Surrogate-model predictions

* bixbyite In2O3 (Ia-3), substitutional Be on the In site and an extra H atom between lattice sites side by side: surrogate HSE06 (remark: shallow levels aren't counted) location of ε(+1/0) above the valence band edge 0.69 eV
* Ge, interstitial Cl [-1], diamond-cubic: ML-predicted r2SCAN migration barrier 1.24 eV